Output of a DFT surrogate for real and hypothetical materials.

crystal & symmetry & functional & electronic permittivity \\
\hline
CaHf(LuS3)2 & No. 148 & ML-r²SCAN & 5.56 \\